Machine-learning estimates, not calculations

NaCl (110) (rock salt type) with an Ir (001) overlayer | ML-estimated r²SCAN+rVV10 (remark: this method failed a lab check: a work of adhesion's change between two substrates) | ideal work of separation (W_sep): 0.8 J m⁻²
SrTl (110) grown on YCuO2 (11-20) | ML-estimated r²SCAN+rVV10 (remark: this method failed a lab check: work of separation) | separation work: 1 J m⁻²
CrB (111) grown on cubic CdSe (110) | ML-estimated r²SCAN+rVV10 (remark: this method failed a lab check: work of separation) | separation work: 1.1 J m⁻²
Ir (100) grown on TiO2 (100) [P4_2/mnm] | ML-estimated r²SCAN+rVV10 (remark: this method failed a lab check: work of separation) | separation work: 1.3 J m⁻²
YSe (100) grown on SiGe (110) | ML-estimated r²SCAN+rVV10 (remark: this method failed a lab check: work of separation) | separation work: 1.8 J m⁻²
P63/mcm Hf5Al3N(10-10) on Fddd Sc2Te3(001) | ML-estimated r²SCAN+rVV10 (remark: this method failed a lab check: work of separation) | separation work: 1.1 J m⁻²
Pnma BaI2(001) on P42/mnm MgF2(101) | ML-estimated r²SCAN+rVV10 | separation work: 0.5 J m⁻²
NbRu (101) grown on AlSb (100) | ML-estimated r²SCAN+rVV10 (remark: this method failed a lab check: work of separation) | separation work: 2.6 J m⁻²
NbRh3 (110) grown on RuO2 (100) | ML-estimated r²SCAN+rVV10 | separation work: 3.5 J m⁻²
TiAl (110) grown on MoB (001) | ML-estimated r²SCAN+rVV10 | separation work: 4.1 J m⁻²
orthorhombic BaTiO3 (100) grown on MgAl2O4 (100) | ML-estimated r²SCAN+rVV10 | separation work: 2.2 J m⁻²
PdGe (011) grown on Pt2Si (101) | ML-estimated r²SCAN+rVV10 | separation work: 2.1 J m⁻²
YGe (010) grown on TiO (20-1) | ML-estimated r²SCAN+rVV10 | separation work: 2.4 J m⁻²
Pd2Si (0001) grown on K2SiF6 (111) | ML-estimated r²SCAN+rVV10 (remark: this method failed a lab check: work of separation) | separation work: 0.3 J m⁻²
NbP (001) grown on Au (111) | ML-estimated r²SCAN+rVV10 | separation work: 3.6 J m⁻²
BaWO4 (101) grown on BeSiN2 (100) | ML-estimated r²SCAN+rVV10 | separation work: 1.2 J m⁻²
Imm2 Cu2GeTe3(010) on C2/m MgMoO4(110) | ML-estimated r²SCAN+rVV10 (remark: this method failed a lab check: work of separation) | separation work: 0.3 J m⁻²
Sb (01-15) grown on FeAs2 (010) | ML-estimated r²SCAN+rVV10 (remark: this method failed a lab check: work of separation) | separation work: 0.8 J m⁻²
Ti2AlN (10-10) grown on TaRu (110) | ML-estimated r²SCAN+rVV10 | separation work: 2.6 J m⁻²
HfRu (111) grown on InSb (111)A | ML-estimated r²SCAN+rVV10 (remark: this method failed a lab check: work of separation) | separation work: 3 J m⁻²
Ni3Si (110) grown on NbIr3 (110) | ML-estimated r²SCAN+rVV10 | separation work: 5.6 J m⁻²
AlB2-type YSi2 (10-11) grown on Cd (10-10) | ML-estimated r²SCAN+rVV10 | separation work: 1.2 J m⁻²
TiGa3 (112) grown on NdS2 (100) | ML-estimated r²SCAN+rVV10 (remark: this method failed a lab check: work of separation) | separation work: 1.1 J m⁻²
ScPdSb (110) grown on SrN2O6 (110) | ML-estimated r²SCAN+rVV10 | separation work: 0.8 J m⁻²
Ti3AlC (111) grown on Tl (0001) | ML-estimated r²SCAN+rVV10 | separation work: 2 J m⁻²
Ta2C (0001) grown on YRh2 (111) | ML-estimated r²SCAN+rVV10 | separation work: 4 J m⁻²
SrSb2O6 (11-20) grown on monoclinic Al2O3 (100) | ML-estimated r²SCAN+rVV10 | separation work: 1.6 J m⁻²
Ca(111) on MoN(10−11) (δ-MoN structure) | ML-estimated r²SCAN+rVV10 (remark: this method has passed no lab check, and failed one on pairs that react) | ideal work of separation (W_sep): 2.7 J m⁻²
CuAu (101) grown on CuAu3 (100) | ML-estimated r²SCAN+rVV10 | separation work: 2.7 J m⁻²
Immm V3B4(001) on I4/mmm Hf3Te2(001) | ML-estimated r²SCAN+rVV10 | separation work: 1.7 J m⁻²
Im-3m Li(110) on Im-3m W(100) | ML-estimated r²SCAN+rVV10 | separation work: 2.3 J m⁻²
YH2 (110) grown on MnPt (110) | ML-estimated r²SCAN+rVV10 | separation work: 2.4 J m⁻²